Estimates, from a fitted model

Columns: ML-estimated zero-frequency dielectric constant; ML-estimated band gap [eV]; ML-estimated Debye temperature Θ_D [K]; ML-estimated volume per atom [Å³/atom]
Mg2InClO3 = 9 4.3 440 13.5
Ca9Ta2Nb2B4O25 = 20 4.2 470 12.4
potassium indium fluoride K0.9In0.1F = 6.6 7.1 300 19.7
Rb4LiCo7GeS12 = 9 1.0 250 22
TlAlS2O8 = 9 6.2 340 13.6
zinc tungsten oxide Zn4WO7 = 20 3.5 380 11.3
CaPbO3 = 18 2.3 380 13.7
Ba3Yb2O5I2 = 15 3.2 220 22
lead nickel oxide PbNi2O4 (space group I4_1/a, no. 88) = 13 1.4 350 11.1
Sr2CuGe2O7 = 9 3.0 380 14.8
potassium platinum oxide K2PtO3 = 8 1.4 290 15.5
strontium hafnium ruthenium oxide Sr4HfRu3O12 = 31 0.58 400 12.6
SrHf0.29Ti0.71O3 = 140 3.3 500 12.4
NdV2BrO9 = 12 2.8 330 14.6
osmium bromide OsBr4 = 5.8 1.2 120 29
Sr0.5La0.036Ba1.5NbInO6.054 = 30 3.6 440 14.2